Properties predicted by machine learning for real and hypothetical materials (not first-principles results):

crystal, symmetry, system, method, remark, ionization potential (IP) [eV]
BaMgTe2, "I-42d, tetragonal", (101) face, ML-r2SCAN+rVV10, -, 4.76
GaMoO3, "P63/mmc, hexagonal", (20-21) face, ML-r2SCAN+U, -, 5.20
InGa2As3, "Cmc21, orthorhombic", (100) face, ML-r2SCAN+rVV10, -, 5.26
AuAlN2, "Pmc21, orthorhombic", (010) face, ML-r2SCAN+rVV10, -, 5.49
Pb2GaNbO6, P422, (211) surface, ML-r²SCAN, -, 6.13
SrErAl3SiO3N4, "P63mc, hexagonal", (11-20) face, ML-r²SCAN, 4f levels left out, 5.17
W2Se3S, "R3m, rhombohedral", (01-18) face, ML-r2SCAN+rVV10, -, 5.08
Rb2NiPt2O6, "C2/m, monoclinic", (100) face, ML-r2SCAN+U, -, 1.56